Approximate values: calculated results with some random noise added.

If you need the three-dimensional migration energy for migration of the hydrogen interstitial in YF₃ (No. 62, orthorhombic, q = -1), approximate DFT (r2SCAN) gives 0.3 eV.
The approximate DFT (r2SCAN) prediction for the three-dimensional migration energy of S migration by the vacancy mechanism in GaP (F-43m, zinc-blende, on P's site, paired with a vacancy of P, charge +2) (remark: The guest and the vacancy have formal charges of one sign, so they may repel, and be kept together only by the definition) is 2.2 eV.
Turning to migration of the copper interstitial in Y₂O₃ (No. 206, bixbyite, q = +1) (remark: The test that the top is a first-order saddle didn't settle), the approximate hybrid DFT (HSE06) three-dimensional migration energy amounts to 0.4 eV.
For the E_mig along [0 0 1] of Cu migration by the interstitial mechanism in HfSiO4 (I41/amd, zircon-type, charge +1), approximate DFT (r2SCAN) yields 0.6 eV.
